amorphous Mg₀.₅₁Ta₀.₂₉Si₀.₂O₁.₆₃₅
functional: ML-r²SCAN+rVV10
remark: a learned potential made the glass
Young's modulus: 107 GPa